Predictions of a model fitted to DFT for materials that may not exist

ML-r²SCAN+rVV10 run on TaBa2S4 in I4/mmm, No. 139 finished: plasma frequency = 2.68 eV